Estimates, from a fitted model

Columns: ML-estimated band gap [eV]; ML-estimated polycrystalline bulk modulus [GPa]
Al0.4Ga0.6As 1.9, 76
Ag2CoGeS4 1.9, 61
Ga0.7Sb1.3Te0.15 0.67, 44
trisodium vanadate (Na3VO4) 3.7, 47
ZnTe3As2O12 3.9, 51
BaIn1.8Sc0.2P4O14 4.4, 60
Ag2HgGeS4 1.8, 55
KMg4P3 1.9, 39
BaPd3S4 1.0, 76
RbAg2AsSe4 1.8, 28
PtNb2O6 2.0, 200
Rb0.1K0.9SnAuS3 2.3, 19
TaNi0.5Ir0.5Sn 0.71, 170
CsSe5 1.6, 12
Na2PtBr6 1.7, 16
CsTa3Pb2O10 3.3, 100